These calculated values have been blurred a little, so none is exact.

Method: approximate HSE06; property: pairing energy (energy cost of separating the pair) for neutral defects; structure: the C–N complex (C_Si–N_O) in low quartz (silicon(IV) oxide); value: 0.9 eV.
The approximate HSE06 value of the pairing energy (energy cost of separating the pair) for Ca_Al (q = +1) + Y_Al (q = 0) ⇌ (Ca_Al-Y_Al) (q = +1) for the Ca–Y complex (Ca_Al–Y_Al) in alpha-aluminum(III) oxide (R-3c) is about 0.05 eV.
If approximate HSE06 is used for the S–Sn complex (S_C–Sn_C) in cubic diamond (carbon), the resulting (2+/+) thermodynamic transition level below the conduction band edge is about 3.1 eV.
Density functional theory with approximate HSE06 puts the partitioning energy (bulk Si0.5Ge0.5 minus bulk Si) for an interfacial In_Ge or In_Si defect in the Si0.5Ge0.5/Si(110) heterostructure (1.19×10¹⁴/cm²) (remark: the alloy is an ordered stand-in) at about -0.3 eV.
Q: What is the approximate HSE06 pairing energy (energy cost of separating the pair) for Fermi energy at the conduction band edge for B on Si's site next to Y on Hf's site in HfSiO4 (I41/amd)? A: 0.2 eV.
As for the Mg–vacancy pair moving on the Co sublattice in CoSi2 (cobalt disilicide) (Fm-3m, fluorite-type), the highest saddle-point energy for solute jumps with approximate r²SCAN comes out at about 3.04 eV.
